# Values estimated by a neural network for real and hypothetical materials

When Li₂GdZn₄InTe₈ (space group C2/c, #15) is calculated with ML-DD-RSH-CAM with spin-orbit coupling, the predicted band-gap energy is 1.84 eV.